Estimates, from a fitted model

# ML-estimated optical dielectric constant; ML-estimated Debye temperature [K]; ML-estimated thermal conductivity [W/mK]; ML-estimated shear modulus G [GPa]
TmTaS4: 7.7 233 1.94 26.4
In$_3$Ni$_2$Cl$_{13}$: 3.31 184 1.17 9.9
Cs2FeCl5: 3.10 149 0.95 6.8
BaCaZn$_6$Te$_4$O$_{18}$: 3.74 411 1.61 53
BiAgTeN2: 13.0 195 2.17 27.0
ClF$_5$Rb$_2$: 2.13 187 0.70 8.0
Ca$_3$Ga$_3$P$_5$: 9.2 372 3.44 38.3
Ge0.92P0.08 [R-3m]: 17.4 334 8.3 44.0
AuBr$_{0.09}$Cl$_{2.91}$ [P2$_1$/c]: 4.61 127 1.04 6.1
Sr$_2$AgF$_5$: 2.21 303 1.45 26.5
RbCrAs$_2$O$_7$: 3.12 380 2.77 34.2
RbCuF$_3$: 2.64 303 2.03 26.7
Al3ZnGaFe2O10: 3.82 679 5.9 88
MgCuSe$_2$: 8.1 233 6.5 16.8
NaTe$_3$: 13.2 149 1.01 9.3
Nd$_4$Fe$_9$Se$_3$N$_8$: 9.9 352 4.78 55
ZrFe$_2$F$_{10}$: 2.31 340 2.71 24.4
Cs2TeF6: 2.25 153 0.68 7.6
LaB$_{0.95}$Sc$_{0.05}$O$_3$ [P2$_1$/m]: 3.50 441 3.06 48.4
Zr0.7Y0.3O1.893: 4.44 548 2.98 86
SCl$_4$: 3.73 151 1.33 4.17
SrFe$_4$P$_{12}$: 19.4 654 9.0 115
M'-type TmTaO$_4$: 4.29 400 3.07 77
CoSb2.8O0.2 [Im-3]: 26.1 301 4.74 62